Machine-learning estimates:

ML-r²SCAN gives Li2MnCrRe2B6P12 (Cmc21) an isotope-pure κ_ph at T = 300 K, averaged over directions (BTE, r2SCAN) of 11.7 W/m·K. ML-r²SCAN gives Nd2Cd5S8 (P2/m) (calculated at 300 K) an isotope-pure lattice thermal conductivity (LTC) of 1.21 W/m·K. ML-r²SCAN gives K9Hg5TlTe5 (I-4) (at 300 K) an isotope-pure lattice thermal conductivity (LTC) of 0.317 W/m·K. ML-r2SCAN+rVV10 gives CsPaTe2Cl (P21/m) (calculated at 300 K) an isotope-pure lattice thermal conductivity (LTC) of 0.78 W/m·K. ML-r²SCAN predicts that olivine-type Ca2SnS4 (calculated at 300 K) has an isotope-pure lattice thermal conductivity (LTC) of 3.5 W/m·K. ML-r²SCAN gives Sm2O2(TeN2) (P-3m1) (calculated at 300 K) an isotope-pure lattice thermal conductivity (LTC) of 7.6 W/m·K. ML-r²SCAN predicts that RhAsO3 (R3m) (calculated at 300 K) has an isotope-pure lattice thermal conductivity (LTC) of 29.0 W/m·K. ML-r2SCAN+rVV10 gives KBaHgAs (F-43m) (temperature: 300) an isotope-pure κ_ph at T = 300 K, averaged over directions (BTE, r2SCAN) of 0.67 W/m·K. ML-r²SCAN predicts that Li3GaB4O9 (P21/m) (calculated at 300 K) has an isotope-pure lattice thermal conductivity (LTC) of 6.4 W/m·K. ML-r2SCAN+U predicts that KCoMn2O6 (Cmcm) (calculated at 300 K) has an isotope-pure lattice thermal conductivity (LTC) of 23.3 W/m·K. ML-r²SCAN gives Na8La7TbTe8O8 (C2) an isotope-pure κ_ph at T = 300 K, averaged over directions (BTE, r2SCAN) of 1.74 W/m·K. ML-r²SCAN gives scandium sesquitelluride (P63/m) (temperature: 300) an isotope-pure κ_ph at T = 300 K, averaged over directions (BTE, r2SCAN) of 1.99 W/m·K.